* monoclinic V2MnO7 (space group P21): ML-r2SCAN+U and HSE06 static dielectric constant ε_0 12.4
* In3CrF6 (space group Pmn21): ML-r2SCAN+U and HSE06 static dielectric constant ε_0 23.5